These calculated values have been blurred a little, so none is exact.

Estimated lowest energy found at a separation of 3.45 Å relative to the nearest-neighbor pair (charge state -2) for Al on Ge's site next to N on O's site in rutile GeO2 (P42/mnm) (approximate DFT-r2SCAN): about -0.63 eV.
The predicted energy at the top of the highest solute-atom jump for vacancy-assisted diffusion of substitutional P on Si sites in orthorhombic nickel monosilicide, using approximate DFT-r2SCAN, is about 0.85 eV.
Based on approximate DFT-HSE06, the association energy (neutral defects, positive if bound) for F on O's site next to Sn on Si's site in α-quartz SiO2 (P3221) (remark: the host may rearrange around F_O(0)) is estimated at about 2.77 eV.
What does approximate DFT-r2SCAN give for the 3D migration barrier of Ge migration by the interstitial mechanism in Y3Al5O12 (Ia-3d, garnet, charge +4) (remark: r2SCAN's barrier changed by -0.59 eV from the smaller supercell to the larger, so it may not be converged in the cell's size; In r2SCAN a form with the displaced host atom further from the guest, or the host further rearranged, lies up to 0.6 eV below the lowest compact form)? 1.70 eV.
For a system consisting of Ge migration by the vacancy mechanism in ZrO2 (P21/c, monoclinic, on Zr's site, paired with a vacancy of Zr, charge -4), the approximate DFT-HSE06 migration barrier height along [0 0 1] is 2.8 eV.
System: W migration by the interstitial mechanism in Si (Fd-3m, diamond-cubic, charge 0) (remark: At the highest saddle the closed shell isn't the lowest electronic state; If the spin changes on the way, to 2 unpaired electrons, the barrier in r2SCAN could be as low as 2.33 eV; If the spin changes on the way, to 2 unpaired electrons, the barrier in HSE06 could be as low as 2.27 eV; If the spin changes on the way, to 4 unpaired electrons, the barrier in r2SCAN in the smaller cell could be as low as 2.49 eV); functional: approximate DFT-HSE06; 3D migration barrier: about 2.75 eV.
What does approximate DFT-r2SCAN give for the ΔE (interface interstitial minus main interface site) of Cl_i at the In₀.₅Ga₀.₅As/InP(001) heterointerface (1.43×10¹⁴ cm⁻²) (remark: a nearly equal site gives another shift)? 0.0 eV.
For Si on the Y site paired with Si on the Y site in cubic yttrium oxide (Ia3̄) (remark: the host may rearrange around Si_Y–Si_Y(0)), the metastable (0/-) thermodynamic transition level above the valence band edge expected from approximate DFT-r2SCAN is about 4.63 eV.
Here the association energy (Fermi energy at the valence band edge, positive if bound) for F on the O site paired with the H interstitial in InGaZnO₄ (IGZO) (P2/m, alloy with ordered site occupancy) is given by approximate DFT-HSE06 as about -0.17 eV.
With exchange and correlation described by approximate r2SCAN (VASP, unrelaxed), the segregation energy ΔE_seg vs. bulk for the gallium dopant replacing silicon at film site 5, next to 5 Ti and 3 Si atoms, in sample 1 of an amorphous Ti₀.₅₀Si₀.₅₀ contact to silicon is -0.8 eV.
If you need the diffusivity activation energy E_A for vacancy-assisted diffusion of substitutional Cu on Ag sites in fcc silver, approximate DFT-r2SCAN gives about 1.47 eV.
Based on approximate r2SCAN (Ansatz, relaxing), the grain boundary segregation energy per defect for a Σ17(334) boundary in molybdenum missing its tightly packed atom is estimated at -2.9 eV.
With the approximate r2SCAN+rVV10 functional, the interface separation energy for P-3m1 SiTe2(01-11) on I-42m Cu2CdSnS4(001) (remark: this method failed a lab check: work of separation) works out to about 0.2 J m-2.
Approximate r2SCAN+rVV10 with HSE06 band edges | a Mo₀.₅W₀.₅Se₂/WSe₂ heterobilayer | conduction band offset of Mo₀.₅W₀.₅Se₂ with respect to WSe₂ | about -0.3 eV
Within the approximate DFT-r2SCAN approximation, the migration barrier height along [0 0 1] for Ar diffusing interstitially in ordered ferroelectric HZO (neutral) (remark: r2SCAN's barrier changed by -0.35 eV from the smaller supercell to the larger, so it may not be converged in the cell's size) takes the value 1.02 eV.
Approximate r2SCAN+rVV10 predicts the work of interfacial separation per unit area for Nb(110) on a ZrN(001) substrate to be about 3.07 J m-2.
The segregation energy ΔE_seg vs. bulk that approximate r2SCAN (VASP, relaxed) assigns to interstitial Sb in the amorphous film of an a-Ti₀.₅₀Si₀.₅₀/Si contact (site 2, 3 Ti and 6 Si neighbors, wide sample 7) is about -0.46 eV.
Note that the approximate DFT-r2SCAN 3D migration barrier for vacancy-assisted diffusion of substitutional Ga on Ge sites in diamond-cubic germanium (-2 charge state, unpaired electrons: 1) (remark: The final single points moved r2SCAN's barrier by -0.14 eV, so it depends on the k-points, or on which electronic state a run finds; At the lowest form or the saddle a carrier is only weakly bound, and spreads over much of the supercell; The program warned of excitonic_instability at the lowest form or on the highest hop, so an electronic state may not be the lowest) is 0.6 eV.
